crystal  space group  functional  remark  minimum lattice thermal conductivity [W m⁻¹ K⁻¹]
BaAl₂O₃(TeO₃)  P2₁2₁2₁  ML-r2SCAN  -  0.9
Sr₂Te(SH)₈  P2₁/c  ML-r2SCAN  -  0.60
Er₈Al₂₆V₂Os₇C₉  P6₃/mmc  ML-r2SCAN  probably metallic, and in good metals electrons carry most of the heat  1.2
Ta₂NbSe₄  C2/m  ML-r2SCAN  probably metallic, and in good metals electrons carry most of the heat  0.70
Nb3Rh5B2  Pm  ML-r2SCAN  probably metallic, and in good metals electrons carry most of the heat  1.2
Sc₇Ti₉TeS₂₃  P2₁/m  ML-r2SCAN  probably metallic, and in good metals electrons carry most of the heat  0.9
Sr₂CoRuO₅  Pm3̄m  ML-r2SCAN+U  -  1.3
Mg₂Zr₃FePt₅  P1  ML-r2SCAN  probably metallic, and in good metals electrons carry most of the heat  0.72
DyFe₄Pt₂  P4₂/mnm  ML-r2SCAN  probably metallic, and in good metals electrons carry most of the heat  0.71
SnCaIrO5  P-1  ML-r2SCAN  probably metallic, and in good metals electrons carry most of the heat  1.2
SrAu2GaSi  P4/nmm  ML-r2SCAN  probably metallic, and in good metals electrons carry most of the heat  0.57
Ba₃ZnSi₅IrPt₃  P4̄m2  ML-r2SCAN  probably metallic, and in good metals electrons carry most of the heat  0.60
NbY₄Rh₅  P4/mmm  ML-r2SCAN  probably metallic, and in good metals electrons carry most of the heat  0.67
Ru₃Si  P4/mmm  ML-r2SCAN  probably metallic, and in good metals electrons carry most of the heat  1.6
TiSbO2  P-6m2  ML-r2SCAN+U  probably metallic, and in good metals electrons carry most of the heat  1.1
SrZnIn  C2/m  ML-r2SCAN  probably metallic, and in good metals electrons carry most of the heat  0.50
MnNb₂Fe₁₃Co₂  P3m1  ML-r2SCAN  probably metallic, and in good metals electrons carry most of the heat  1.3
Er₂Al₂Ge₂C  I4/mmm  ML-r2SCAN  probably metallic, and in good metals electrons carry most of the heat  0.9
CaRu₃O₇  Pnma  ML-r2SCAN+U  -  1.5
La6CoPt2  P21/c  ML-r2SCAN  probably metallic, and in good metals electrons carry most of the heat  0.30
C₈H₅NO  P2₁/c  ML-r2SCAN  -  1.0
KHoO₂  R3̄m  ML-r2SCAN  -  1.0
FeSi₂Ni₁₂  Cmmm  ML-r2SCAN  probably metallic, and in good metals electrons carry most of the heat  1.6
Zr3MoMn8  P1  ML-r2SCAN  probably metallic, and in good metals electrons carry most of the heat  1.0